Machine-learning estimates, not calculations

Task: estimate the ML-predicted HSE06 result for a complex of a Ca substitutional on Hf and the K interstitial in baddeleyite-type hafnium(IV) oxide (remark: shallow levels aren't counted).
Answer: transition level (+/−) above Ev 1.01 eV